1. a-Ta$_{73}$Y$_{15}$Fe$_{12}$: ML-r2SCAN meta-GGA (remark: a learned potential made the glass; the modulus is about 15% above a fully relaxed glass's) Young's modulus 98 GPa
2. CuMnB2O5 (space group P21/c), (11-1) surface, from the bulk band edges: ML-r²SCAN+U ionization potential 5.66 eV